Crystal, Space group, System, Functional, Remark, Result
CaPdAl₃, Pnma, -, ML-r²SCAN, -, unscreened plasma frequency 3.93 eV
Ra₂BaWO₆, Fm-3m, 300 K, ML-r²SCAN, -, kL (no isotope scattering) 1.33 W/(m·K)
Co₂CuSbSe₄, I-4, (120) slab, ML-r²SCAN, -, surface energy γ 0.39 J m⁻²
La₃MnN₅, I4/mcm, -, ML-r²SCAN, -, K0 133 GPa
Na₂AmIO₆, R-3, 300 K, ML-r²SCAN, -, kL (no isotope scattering) 2.64 W/(m·K)
amorphous Si₀.₅₆B₀.₄₄OxNy (N/(N+O) = 0.16), -, -, ML-r2SCAN with HSE06's shift, a learned potential made the glass; this method failed a lab check, estimated optical gap E_opt from Tauc extrapolation 5.89 eV
HoAs(100)/AgGaS₂(110) stack, -, -, ML-r2SCAN+rVV10 with HSE06 band edges, this method failed a lab check; 4f levels left out, electron injection barrier 0.85 eV
AuSH, Aem2, (001) slab, ML-r²SCAN, -, valence band maximum below the vacuum level 5.50 eV
LaLuO₃(100) deposited on Lu₂O₃(110), -, -, ML-r2SCAN+rVV10, this method failed a lab check, separation work 1.80 J m⁻²
RuTc, P4₂/mmc, (210) slab, ML-r²SCAN, -, work function φ 4.65 eV
Au2O3, P312, -, ML-r2SCAN+rVV10, -, effective mass of a hole (m*h) 3.01 m₀
LiCaYMgS4, P2/m, -, ML-r2SCAN+rVV10, -, K0 63 GPa
amorphous Hf₀.₆₁Sc₀.₃₉O₁.₈₀₅, -, -, ML-r2SCAN+rVV10, a learned potential made the glass, elastic modulus 146 GPa
Ca₃Ga₄S₉, Cmm2, -, ML-r2SCAN0, -, electronic part of the relative permittivity (εel) 4.76
CuTeIBr, P-1, -, ML-r2SCAN+rVV10, -, estimated E_gap 0.70 eV
CrCo₂Pt₅, C2/m, -, ML-r²SCAN, -, unscreened plasma frequency 3.86 eV
PbGe₀.₇₅Ti₀.₂₅O₃/AgNbO₃ (substrate: LaAl₀.₂₅Sc₀.₇₅O₃(001)), -, -, an ML model of a dielectric-dependent hybrid with spin–orbit coupling, this method failed a lab check, barrier height for electrons going from the first layer to the second layer -0.37 eV
Bi₂CoMnO₆, C2/c, "(111) slab, from the bulk band edges", ML-r2SCAN+U, -, valence band maximum below the vacuum level 5.18 eV
Rb₃La₂YTe₆, C2/m, (11-2) slab, ML-r2SCAN+rVV10, -, valence band maximum below the vacuum level 4.68 eV
MgAu5Zn7, Imm2, -, ML-r²SCAN, -, unscreened plasma frequency 5.43 eV
amorphous SiO2/HfO2 with an oxide layer of 75% Te and 25% Sm, -, -, ML-r²SCAN, a learned potential made the glass; this method failed a lab check; the HfO2 is largely crystalline, Vth change -0.700 V
Ir(111) on a HfSiO₄(101) substrate, -, -, ML-r2SCAN+rVV10 with HSE06 band edges, -, electron injection barrier 4.51 eV
Al₃C, P2₁/m, -, ML-r²SCAN, -, mean linear CTE at 300 K 10.3 ppm/°C
LaYMgIn, F-43m, "neutral La vacancy, La-rich", ML-r²SCAN, -, defect formation energy 1.42 eV